Estimates, from a fitted model

# ML-estimated lattice constant [Angstrom]; ML-estimated room-temperature thermal conductivity [W/(m K)]; ML-estimated θ_D [K]; ML-estimated volume per atom [Å³]
HfTeS (P3m1, #156) = 3.76 3.08 193 26.1
HgFeO2 (R-3m, #166) = 3.11 7.4 241 13.66
HfP0.5S1.5 (P4/nmm, #129) = 4.66 5.5 303 18.84
Sn13Na (Fm-3c, #226) = 9.1 20.7 173 27.9
PbTiBa2O6 (P4mm, #99) = 5.01 3.02 411 14.18
I4/mmm Fe10LuCo2 = 7.9 23.4 385 12.97
LaB2O2 (P4/mbm, #127) = 6.13 11.7 478 12.24
I4/mcm SrFe0.3Mn0.7O3 = 5.03 2.70 462 11.61
Hg2Zn2Cl6O (Fd-3m, #227) = 11.8 0.54 146 23.6
Fe3Si0.1P0.9 (I-4, #82) = 9.5 4.27 415 11.50
V5Cs3O14 (P31m, #157) = 9.3 1.51 292 17.24
BaNi1.46Co0.54N2 (I4/mmm, #139) = 3.88 8.0 323 15.29
P-6 Eu2Sb7Cd3Pd9 = 8.0 16.3 189 20.7
Pd3.012Au0.0272Cu0.0408Sn0.92 (Pm-3m, #221) = 3.97 17.4 291 15.62
Ag2BaNiP2O8 (P-3m1, #164) = 5.26 1.24 345 12.95
Ti0.25Zr0.75Mg3GeN4 (I41/a, #88) = 6.13 3.72 599 12.23
Al3Pd0.16Pt1.84 (P-3m1, #164) = 4.27 77 385 15.74
Ta0.95Nb0.05ScO4 (I41/amd, #141) = 5.26 4.52 494 11.74
TiSr2Ge2O8 (P4bm, #100) = 8.3 1.78 358 14.37
P63mc GdGeY = 4.66 3.97 268 26.0
Fd-3m BiIr2 = 7.4 7.7 202 17.58
YFe3.62Al8.38 (I4/mmm, #139) = 8.9 17.7 535 14.98
P-3c1 Sr5.1Ba1.9Cr6O18 = 5.47 2.30 460 12.72
P-3m1 CeAgSnAs2 = 4.33 1.23 228 23.8